Approximate values from a learned model for real and hypothetical materials:

With ML-r2SCAN+rVV10 with HSE06 band edges, we obtain for Os(0001) on NaCl(001) (rock salt structure) an n-type Schottky barrier of 3.31 eV.
Calculations on a neutral N vacancy in Al2SiN3 (space group Pnnm) (N-rich) with ML-r2SCAN yield a formation energy of 5.02 eV.